Note: every value here is a machine-learned estimate of the named method's result; none was calculated or measured. Some random noise has been added.

The short answer is that the ML-predicted r2SCAN relaxed work of adhesion for the Cu(111)/Al-terminated Nb2AlC(0001) stack with 2/3 ML of boron between the layers (remark: not checked against measurements) is about 2.1 J/m2.
With the ML-predicted r2SCAN functional, the best-site segregation energy for sulfur occupying one Ge site where ZrNi2Ga meets Ge(110) (remark: an idealized interface) works out to -3.3 eV.
Within the ML-predicted r2SCAN approximation, the relaxed work of adhesion for the CoAl(110)/WSi-terminated W5Si3(110) junction incorporating a sheet density of 1.3e15 fluorine atoms per cm² (remark: not checked against measurements) takes the value 0.7 J/m2.
When the Cd-Sc pair (Cd_Ge–Sc_Ge) in zincblende SiGe (ordered alloy structure) is treated with ML-predicted HSE06, the complex binding energy (neutral defects, energy cost of separating the pair) is 0.9 eV.
In the case of the Au(001)-on-Sc2O3(110) interface carrying a sheet density of 6.6e14 chlorine atoms per cm² (remark: not checked against measurements), the film-substrate work of separation (including relaxation, with the impurity remaining on the surface where it is more stable) from ML-predicted r2SCAN is 0.4 J/m2.
Next is an extra hydrogen atom between lattice sites added to a single Al3V defect in diamond-cubic Ge (Fd-3m), where ML-predicted HSE06 puts the interstitial detachment energy (cost of moving the added interstitial far from the cluster, all species neutral) at about 2.0 eV.
Within the ML-predicted r2SCAN approximation, the dopant segregation energy (best interface site relative to the semiconductor interior, negative if the interface is preferred) for an interstitial cobalt atom at the plane of contact between WC (WC type) and Si(001) (remark: an idealized interface) takes the value -2.1 eV.
At the ML-predicted HSE06 level, the Eb (positive if bound) for neutral pair from neutral constituents for Hf on Ge's site next to Ru on Ge's site in diamond-cubic Ge (Fd-3m) is 1.08 eV.
At the ML-predicted HSE06 level, the binding energy of the complex (neutral defects, energy cost of separating the pair) for a Se substitutional on O adjacent to a vanadium substitutional on Sr in antiferrodistortive STO is 1.5 eV.
